At the ML-r²SCAN+D4, from the Fermi surface level, Ir3Al2 in R-3m shows an average plasma frequency ωp of 6.05 eV. At the ML-r²SCAN level, MnGaNiSn in F-43m shows a plasma frequency of 5.70 eV. At the ML-r²SCAN level, K9Ti3Nb3VSe24 in P6322 shows a plasma frequency of 0.82 eV. According to ML-r²SCAN, Mg5IrSb4 in P4/mmm has a plasma frequency of 6.42 eV.